# Values estimated by a neural network for possibly hypothetical materials (not calculations)

Compound	Space group	System	Theory	Remark	Result
amorphous Zn19Ge9Te33Se39	-	-	ML-r2SCAN+rVV10	a learned potential made the glass	density (d) 5.0 g/cm3
Ga6Te7	P21/m	Zr atom occupying a Te lattice site (Zr_Te)	ML-r2SCAN+rVV10 with HSE06 band edges	further charges may be stable	(0/-) defect level above the top of the valence band 0.2 eV